Formula & Space group & System & Functional & Remark & Result \\
\hline
Ir & Fm$\bar{3}$m & dilute Cr solute & ML-r2SCAN & - & ΔH$_{sol}$ (elemental solute reference) -0.9 eV \\
orthorhombic Ru$_{5}$Si$_{3}$(010)/trigonal hafnium disulfide (0001) stack & - & - & ML-r2SCAN+rVV10 with HSE06 band edges & this method failed a lab check & φ$_{Bn}$ 0.2 eV \\